ML estimates for real and hypothetical materials (not simulated directly):

[ML-DFT (r2SCAN)] AgMgZr2O6 (Cmmm): effective hole mass = 2.85 mₑ
[ML-r²SCAN+rVV10] BiNb2O7 (bismuth niobium oxide) (P1, no. 1): effective hole mass = 4.6 mₑ
[ML-r²SCAN+rVV10] C14H42ZnN4O16 (Pmmm): effective hole mass = 7.2 mₑ
[ML-r²SCAN+U] Mo6NiCr2RbO17 (C2, no. 5): effective hole mass = 7.8 mₑ